A fitted model's guesses for real and hypothetical materials

We ran ML-r2SCAN meta-GGA on Gd1 La3 O6 (R-3) (remark: without LO-TO splitting) and found that its ω_max(Γ) is 548 cm⁻¹.
When a film of BaCu4S3(011) on GaAs(110) is calculated with ML-r²SCAN+rVV10 with HSE06 band edges, the hole barrier from BaCu4S3 into GaAs is -0.09 eV.
We ran ML-r²SCAN+rVV10 with HSE06 band edges on MgBe2N2(10-11) with a Cu3Al(001) overlayer (remark: this method failed a lab check) and found that its electron injection barrier is 3.73 eV.
We ran ML-r2SCAN meta-GGA on As4 Nb2 Sr3 (P21/m) and found that its ωp is 1.44 eV.
When a single Mg ↔ Zn site swap in ordered Mg0.5Zn0.5Se (I-42d) (charge: 0) is calculated with ML-r²SCAN+rVV10, the formation energy of a close antisite pair is 0.01 eV.
We ran ML-r2SCAN meta-GGA on TaCo5 (P6322) and found that its estimated band gap Eg is 0.00 eV.
When Ag2 Zn3 (C2/m) is calculated with ML-r²SCAN+rVV10, the B0 is 109 GPa.
We ran ML-r2SCAN meta-GGA on a Cu1 Ni3 Ti4(101) slab (P2) and found that its surface energy is 2.06 J m-2.
When TaIr/AlGaSb2(110) is calculated with ML-r²SCAN with HSE06 band edges (remark: this method failed a lab check), the electron injection barrier is 0.41 eV.
We ran ML-r2SCAN meta-GGA on a single Pt ↔ Pd site swap in Mg1 Pd4 Pt3 (C2/m) (charge: 0) and found that its formation energy of a close antisite pair is -0.05 eV.
We ran ML-r2SCAN meta-GGA on a single Au ↔ Ru site swap in Au3 Ru2 (I4/mmm) (charge: 0) and found that its formation energy of a close antisite pair is 0.54 eV.
When H1 Pd10 Sr2 (P-6m2) is calculated with ML-r2SCAN meta-GGA, the E_form is -0.36 eV per atom.